Every entry in this file is a machine-learned estimate of what the listed functional would return, not a calculated or measured result. Some random noise has been added.

The ML-predicted HSE06 hybrid DFT neutral-interstitial binding energy for a single manganese interstitial attached to a complex of one vacancy and three S on adjoining lattice sites in diamond-cubic Ge (Fd-3m) is 2.4 eV.
Q: What is the ML-predicted HSE06 hybrid DFT binding energy (positive if they attract) (between neutral defects) for Ca at the Zn position next to N at the O position (Ca_Zn–N_O) in IGZO (P2/m, alloy with ordered site occupancy)? A: about -0.2 eV.
Going by ML-predicted HSE06 hybrid DFT, the E_bind (positive if bound) for neutral pair from neutral constituents for Mn_i–Zr_i in aluminum arsenide should be 1.3 eV.
Based on ML-predicted r2SCAN meta-GGA, the best-site segregation energy (interface minus semiconductor interior) for one iron atom in an interstitial position at an interface site in the Mo₃Ga (relaxed from COD 4003990)/Si(100) stack (remark: an idealized interface) is estimated at -2.38 eV.
Turning to a vacancy of O next to Bi on Be's site in wurtzite BeO (P63mc), the ML-predicted HSE06 hybrid DFT binding energy (energy released on pairing) for neutral pair from neutral constituents amounts to about 3.7 eV.
The binding energy (positive if they attract) (between neutral defects) obtained with ML-predicted HSE06 hybrid DFT for a defect pair of Be on a lattice site and Fe on a lattice site in elemental silicon-I is 0.6 eV.
For the interfacial segregation energy for an interstitial ruthenium atom located at the Si(100)/NbGe₂ boundary (remark: an idealized interface), the ML-predicted r2SCAN meta-GGA value is about -2.04 eV.
For F on O's site next to interstitial Ni in rutile TiO2 (P42/mnm), the ML-predicted HSE06 hybrid DFT pair binding energy for neutral defects (positive = bound) is 0.15 eV.
The dopant segregation energy for boron at a site normally held by Si at the interface between ZrSi₂ (C49) and Si(110) (remark: an idealized interface), according to ML-predicted r2SCAN meta-GGA, is -1.3 eV.
For substitutional tin at the Y₃Si₅/Ge(100) interface (remark: an idealized interface), the ML-predicted r2SCAN meta-GGA dopant segregation energy (best interface site relative to the semiconductor interior, negative if the interface is preferred) is about -0.1 eV.
The relaxed film-substrate work of separation for the Cu(111)/AlF₃(011̄2) junction incorporating nitrogen at a coverage of 0.38 ML (remark: not checked against measurements), according to ML-predicted r2SCAN meta-GGA, is 0.5 J m-2.
Going by ML-predicted HSE06 hybrid DFT, the binding energy (positive if they attract) (between neutral defects) for Ag_{Si}–H_{i} in zinc-blende Si0.5Ge0.5 (No. 216, ordered alloy structure) should be 1.4 eV.
Applied to a complex of a substitutional Ga dopant and a substitutional In dopant in diamond cubic silicon, ML-predicted HSE06 hybrid DFT gives the E_bind (energy released on pairing) for neutral defects as about 0.2 eV.
Within ML-predicted HSE06 hybrid DFT, the binding energy (positive if they attract) (between neutral defects) for the zinc-titanium pair (Zn_Ga–Ti_Ga) in beta-Ga2O3 comes to 3.7 eV.
Within ML-predicted HSE06 hybrid DFT, the E$_{bind}$ for neutral defects (positive means attraction) for the H-Li pair (H$_{\mathrm{i}}$–Li$_{\mathrm{i}}$) in ZnTe comes to about 1.36 eV.
At the ML-predicted r2SCAN meta-GGA level, the interfacial segregation energy (energy at the preferred interface site, taking the semiconductor interior as zero) for W (bcc) on SiGe(110) with the boron interstitial at the interface (remark: an idealized interface) is about -2.8 eV.
System: Ti₃Au on Si(100) with a single tellurium atom replacing Si at the interface (remark: an idealized interface); functional: ML-predicted r2SCAN meta-GGA; interfacial segregation energy: -2.3 eV.
Turning to VGe₂ on Si(111) with substitutional magnesium at the interface (remark: an idealized interface), the ML-predicted r2SCAN meta-GGA segregation energy amounts to about -3.1 eV.
